Estimated by a model fitted to DFT

Q: What does ML-predicted r2SCAN+rVV10 give for Rb2PbCl6 (111) [Fm-3m] covered by HfO2 (111) [Fm-3m]?
A: The work of separation is 0.4 J/m².

Q: What does ML-predicted r2SCAN+rVV10 give for BN (100) [F-43m] covered by NbIr3 (100) [Pm-3m] (remark: this method failed a lab check: work of separation)?
A: The work of separation is 3.7 J/m².

Task: estimate the ML-predicted r2SCAN+rVV10 result for Pnma IrSi(101) on Fm-3m HfN(100).
Answer: work of separation 2.8 J/m²

Q: What does ML-predicted r2SCAN+rVV10 give for ZrSi (111) covered by Cu (111) (remark: this method has passed no lab check, and failed one on pairs that react)?
A: The work of separation is 2.8 J/m².

Task: estimate the ML-predicted r2SCAN+rVV10 result for SrCl2 (110) [Fm-3m] covered by Hf3Si2 (100) [P4/mbm] (remark: this method failed a lab check: work of separation).
Answer: work of separation 1 J/m²

Q: What does ML-predicted r2SCAN+rVV10 give for CaTiO3 (010) [Pnma] covered by Cr5B3 (001) [I4/mcm] (remark: this method failed a lab check: work of separation)?
A: The work of separation is 3.9 J/m².

Task: estimate the ML-predicted r2SCAN+rVV10 result for AgCl (110) [Fm-3m] covered by SrNbO3 (100) [Pnma] (remark: this method failed a lab check: work of separation).
Answer: work of separation 1.7 J/m²

Task: estimate the ML-predicted r2SCAN+rVV10 result for LaTe (100) [Fm-3m] covered by Co2FeAl (100) [Fm-3m].
Answer: work of separation 2.4 J/m²

Task: estimate the ML-predicted r2SCAN+rVV10 result for MoS2 (0001) [R3m] covered by Co2FeAl (100) [Fm-3m] (remark: this method failed a lab check: work of separation).
Answer: work of separation 2 J/m²

Q: What does ML-predicted r2SCAN+rVV10 give for Nb3Si (100) [P42/n] covered by YSi (001) [Cmcm]?
A: The work of separation is 2.9 J/m².

Q: What does ML-predicted r2SCAN+rVV10 give for TaSb2 (20-1) [C2/m] covered by PrH2 (111) [Fm-3m]?
A: The work of separation is 1.6 J/m².

Q: What does ML-predicted r2SCAN+rVV10 give for Ag2SiS3 (001) [P21/c] covered by Ni (111) [Fm-3m] (remark: this method failed a lab check: work of separation)?
A: The work of separation is 1.3 J/m².

Task: estimate the ML-predicted r2SCAN+rVV10 result for Na3Sb (0001) [P63/mmc] covered by NdHg (111) [Pm-3m] (remark: this method failed a lab check: work of separation).
Answer: work of separation 1.2 J/m²

Task: estimate the ML-predicted r2SCAN+rVV10 result for Fm-3m Cu(110) on Pm-3m ThRh3(111).
Answer: work of separation 3.4 J/m²

Task: estimate the ML-predicted r2SCAN+rVV10 result for MoN (10−10) covered by Ba (110) (remark: this method has passed no lab check, and failed one on pairs that react).
Answer: work of separation 1.9 J/m²

Q: What does ML-predicted r2SCAN+rVV10 give for Co2MnSn (111) [Fm-3m] covered by Pm (0001) [P63/mmc]?
A: The work of separation is 3.7 J/m².

Q: What does ML-predicted r2SCAN+rVV10 give for MoO3 (100) [Pnma] covered by TiH2 (101) [I4/mmm] (remark: this method failed a lab check: work of separation)?
A: The work of separation is 1.7 J/m².

Task: estimate the ML-predicted r2SCAN+rVV10 result for LaNbO4 (110) [C2/c] covered by V3Si (100) [Pm-3n] (remark: this method failed a lab check: work of separation).
Answer: work of separation 1.6 J/m²

Task: estimate the ML-predicted r2SCAN+rVV10 result for Pm-3m CoGa(110) on Pm-3m TiIr3(110).
Answer: work of separation 4.7 J/m²

Task: estimate the ML-predicted r2SCAN+rVV10 result for C-terminated Ti3AlC (001) covered by W (110) (remark: this method has passed no lab check, and failed one on pairs that react).
Answer: work of separation 4.7 J/m²